ML-DFT-LDA predicts that V_{N}⁰ in monoclinic Sr3N2H4 (#12) has a ΔM_tot per vacancy of 0.664 μB.
ML-r2SCAN+rVV10 predicts that V_{S}⁰ in triclinic Co2NbMoS6 (#1) has a ΔM_tot per vacancy of 0.100 μB.